formula, space group, case, functional, "isotopically pure average lattice thermal conductivity at 300 K (r2SCAN, BTE) [W/mK]"
SnAu2CdSe3S, Cm, temperature: 300, ML-r²SCAN+rVV10, 0.84